Within ML-DFT (r2SCAN), an AgZn/BAs(001) stack is found to have an interface energy of 0.7 J/m².
a Pt2Ga3/ZnSe(001) stack was studied in ML-DFT (r2SCAN), where its interface energy equals 0.9 J/m².
Within ML-hybrid DFT (HSE06), Cs2Mn3SbPO9 (P1) is found to have a predicted band gap of 3.4 eV.
The (010) surface of Al2Sb2Te4SeS3 (C2/m) (from the bulk band edges) was studied in ML-hybrid DFT (HSE06), where its ionization potential equals 5.6 eV.
Within ML-HSEsol, strontium vanadium oxide (Sr4V2O9) (C2/c) is found to have a predicted band gap of 4.3 eV.
Within ML-DFT (r2SCAN), BaGaFe2GeS7 (P1) is found to have a mean electron effective mass of 10 electron masses.
Within ML-r2SCAN+rVV10, ZrPtGe(100) (Pnma)/Sb2S3(101) (Pnma) (remark: this method failed a lab check) is found to have a work of separation of 2.7 J/m².
barium zirconium vanadium oxide (Ba2ZrVO6) (I4/mmm) was studied in ML-hybrid DFT (HSE06), where its predicted band gap equals 2.3 eV.
Within ML-r2SCAN+rVV10, GdDy3Sc4S3O9 (P63cm) is found to have a static dielectric constant of 17.
Within ML-DFT (r2SCAN), sodium aluminum mercury fluoride (Na4AlHgF9) (Pnma) is found to have a bulk modulus of 51 GPa.
Within ML-r2SCAN+U, cobalt hafnium tin oxide (Co2HfSnO6) (R3) is found to have a mean electron effective mass of 0.4 electron masses.
Within ML-r2SCAN+rVV10, bilayer TaMnTe3 (remark: this method failed a lab check) is found to have a work of separation of 0.33 J/m².